Estimated by a model fitted to DFT

With ML-estimated r2SCAN+rVV10, we obtain for LaCu$_{2}$(0001) on a LuPd(110) substrate a work of separation of 2.65 J/m². With ML-estimated r2SCAN+rVV10, we obtain for CsICl$_{2}$(01-12) on a Ba$_{2}$BiSbO$_{6}$(0001) substrate a work of separation of 0.32 J/m². Calculations on Na(110) on YF3(111) (β-YF3 structure) with ML-estimated r2SCAN+rVV10 (remark: this method failed a lab check: a work of adhesion's change between two substrates) yield a work of separation of 0.6 J/m². Calculations on NdCd(110) on a Ca$_{3}$BiN(110) substrate with ML-estimated r2SCAN+rVV10 (remark: this method failed a lab check: work of separation) yield a work of separation of 1.33 J/m². With ML-estimated r2SCAN+rVV10, we obtain for AlTi$_{4}$N$_{3}$(0001) on a HoRh(111) substrate a work of separation of 3.95 J/m². Calculations on TiW(111) [bcc (111)] on a PrH$_{2}$(110) substrate with ML-estimated r2SCAN+rVV10 yield a work of separation of 2.47 J/m². Calculations on Mo$_{5}$Si$_{3}$(100) on an Al(111) substrate with ML-estimated r2SCAN+rVV10 yield a work of separation of 3.79 J/m². Calculations on YRh$_{2}$(110) on a SrO(100) substrate with ML-estimated r2SCAN+rVV10 (remark: this method failed a lab check: work of separation) yield a work of separation of 1.59 J/m². Calculations on CoPt(001) on a TaNi$_{3}$(010) substrate with ML-estimated r2SCAN+rVV10 yield a work of separation of 4.65 J/m². Calculations on KF(100) on a rhombohedral LaAlO$_{3}$(11-20) substrate with ML-estimated r2SCAN+rVV10 yield a work of separation of 0.53 J/m². Calculations on V$_{2}$AlC(0001) on a LaMg$_{3}$(110) substrate with ML-estimated r2SCAN+rVV10 yield a work of separation of 3.02 J/m². Calculations on RbTbSe$_{2}$(0001) on a hexagonal MoS$_{2}$(0001) substrate with ML-estimated r2SCAN+rVV10 yield a work of separation of 0.29 J/m². With ML-estimated r2SCAN+rVV10, we obtain for P63/mmc Hf(0001) on I4/mcm TiSb2(110) a work of separation of 3.4 J/m². Calculations on Fm-3m CoSi2(111) on Pm-3m ThTe(110) with ML-estimated r2SCAN+rVV10 yield a work of separation of 2.19 J/m². With ML-estimated r2SCAN+rVV10, we obtain for C2/m As2Te3(100) on I4/mmm Ba2SnO4(001) a work of separation of 0.25 J/m². Calculations on Mo(110) on Ta3N5(011) (pseudobrookite structure) with ML-estimated r2SCAN+rVV10 (remark: this method failed its lab check) yield a work of separation of 2.46 J/m². With ML-estimated r2SCAN+rVV10, we obtain for SmRh(110) on an In(101) substrate a work of separation of 1.98 J/m². With ML-estimated r2SCAN+rVV10, we obtain for a Ta(110) coating on wolframite-type InTaO$_{4}$(010) (remark: this method failed a lab check: a work of adhesion's change between two substrates) a work of separation of 3 J/m². Calculations on FeAs$_{2}$(010) on a B(10-11) substrate with ML-estimated r2SCAN+rVV10 yield a work of separation of 2.6 J/m². Calculations on Rh(110) on a CuGaTe$_{2}$(110) substrate with ML-estimated r2SCAN+rVV10 (remark: this method failed a lab check: work of separation) yield a work of separation of 2.53 J/m². Calculations on Pb(110) on a Ru(0001) substrate with ML-estimated r2SCAN+rVV10 yield a work of separation of 2.5 J/m². With ML-estimated r2SCAN+rVV10, we obtain for IrGe(101) on a Ba$_{2}$HfS$_{4}$(001) substrate (remark: this method failed a lab check: work of separation) a work of separation of 0.84 J/m². Calculations on YB$_{6}$(111) on a ZrS$_{2}$(0001) substrate with ML-estimated r2SCAN+rVV10 (remark: this method failed a lab check: work of separation) yield a work of separation of 0.53 J/m². Calculations on Ti$_{2}$Se(100) on a tetragonal MoO$_{2}$(001) substrate with ML-estimated r2SCAN+rVV10 yield a work of separation of 3.24 J/m². With ML-estimated r2SCAN+rVV10, we obtain for Co$_{2}$MnAl(110) on a La$_{2}$BiO$_{2}$(103) substrate a work of separation of 1.75 J/m². Calculations on Cmcm NiB(111) on P6322 Ni3N(11-21) with ML-estimated r2SCAN+rVV10 yield a work of separation of 3.65 J/m². With ML-estimated r2SCAN+rVV10, we obtain for Hf$_{5}$Te$_{4}$(110) on a Cu$_{2}$CdSnTe$_{4}$(101) substrate (remark: this method failed a lab check: work of separation) a work of separation of 0.99 J/m². With ML-estimated r2SCAN+rVV10, we obtain for Pt$_{2}$Ge$_{3}$(201) on an AgCd$_{2}$GaS$_{4}$(100) substrate (remark: this method failed a lab check: work of separation) a work of separation of 1 J/m². With ML-estimated r2SCAN+rVV10, we obtain for an Ag(001) coating on anti-CdI2-type Nb$_{2}$C(01−11) (remark: this method has passed no lab check, and failed one on pairs that react) a work of separation of 2.39 J/m². Calculations on P6/mmm VB2(10-11) on Fd-3m NdMg2(111) with ML-estimated r2SCAN+rVV10 yield a work of separation of 2.78 J/m². With ML-estimated r2SCAN+rVV10, we obtain for I4/mmm TiAl3(001) on P4/mmm MnPt(110) a work of separation of 4.57 J/m². With ML-estimated r2SCAN+rVV10, we obtain for Ba$_{2}$SnO$_{4}$(001) on a Th$_{2}$N$_{2}$Te(103) substrate a work of separation of 0.8 J/m².